monoclinic OsIr₃CaSr₃I₁₈F₆ (P2₁/c) by ML-DFT-r2SCAN -> hole effective mass mh* 2.7 m_0
monoclinic TiAlYO₅ (C2/c), (010) face by ML-DFT-r2SCAN -> valence band maximum below the vacuum level 6.9 eV
Ce3ScV2Ge15Ru6 (P4/mmm) by ML-DFT-r2SCAN -> predicted energy band gap 0.0 eV
BaInScTe4 (P4/nbm) by ML-DFT-r2SCAN -> shear modulus 14 GPa
monoclinic UK₂I₂Cl₄ (C2/m) by ML-r2SCAN+U+rVV10 -> electron effective mass 20 m_0
a-Ge-Te-Se-Sb (28 at.% Te, 22 at.% Se and 8 at.% Sb, balance Ge) by ML-r2SCAN+rVV10 (remark: a learned potential made the glass) -> dens. 5.3 g/cm3
amorphous strontium tellurium silicon hafnium oxide (Sr₀.₄Te₀.₃₅Si₀.₁₇Hf₀.₀₈O₁.₆) by ML-r2SCAN+rVV10 (remark: a learned potential made the glass) -> dens. 5.0 g/cm3
Pt7Cu on Si(001) by ML-r2SCAN with HSE06 band edges (remark: this method failed a lab check) -> Schottky barrier Φn 0.6 eV
tetragonal CdBaSbH (P4/nmm) by ML-DFT-HSE06 -> predicted energy band gap 0.8 eV
rhombohedral Bi₃NiS₆ (R3̄), Ni/Bi site exchange, charge: 0 by ML-DFT-r2SCAN -> energy required to interchange two atoms on nearby lattice sites 1.2 eV
tetragonal Fe₅TiSc₂B₂ (P4/mbm) by ML-DFT-r2SCAN -> unscreened plasma frequency 3.0 eV
rhombohedral Bi₃Mg₃Ac (R3̄) by ML-r2SCAN+rVV10 -> predicted energy band gap 1.1 eV
monoclinic Ti₄Sc₂O₁₁ (C2/c) by ML-DFT-r2SCAN (remark: without LO-TO splitting) -> maximum zone-center phonon frequency (no LO-TO splitting) 829 cm⁻¹
a-P-H-N (27 at.% H and 27 at.% N, balance P, 2.243 g/cc) by ML-r2SCAN+rVV10 (remark: a learned potential made the glass) -> formation energy -0.3 eV/atom
Zr-Fe-Nb metallic glass (26 at.% Fe and 4 at.% Nb, balance Zr) by ML-DFT-r2SCAN (remark: a learned potential made the glass) -> dens. 6.9 g/cm3
monoclinic TaGaO₄ (P2/c), V_O migration, ion charge: -2, path: the easiest by ML-HSE06 on a learned potential's paths -> migration energy ΔEm 1.3 eV
Sb(0001) on MgCO₃(101̄4) (calcite structure) by ML-r2SCAN+rVV10 with HSE06 band edges -> Schottky barrier Φn 3.0 eV
orthorhombic In₂Sc₅S₂ (Cmce), In/S site exchange, charge: 0 by ML-DFT-r2SCAN -> energy required to interchange two atoms on nearby lattice sites 1.5 eV
Sc2Y2Sn (P4/mbm), (110) surface by ML-r2SCAN+rVV10 -> WF 3.3 eV
rhombohedral Pd₆In₁₁Cu₃₄ (R3m) by ML-DFT-PBEsol -> shear modulus 44 GPa
ZnBeSe2 (Pna21) by ML-r2SCAN+rVV10 -> shear modulus 41 GPa
In0.75Ga0.25P/InP on GaSb(001) by ML-HSE06 + SOC (remark: this method failed a lab check) -> conduction-band offset (InP minus In₀.₇₅Ga₀.₂₅P) 0.0 eV
amorphous Al₂O₃ in contact with 1L WS₂ by ML-r2SCAN with hybrid band edges (remark: a learned potential made the glass; this method failed a lab check) -> conduction-band offset (Al₂O₃ minus WS₂) 1.8 eV
Sn5As4Se (C2/m) by ML-DFT-HSE06 -> predicted energy band gap 0.0 eV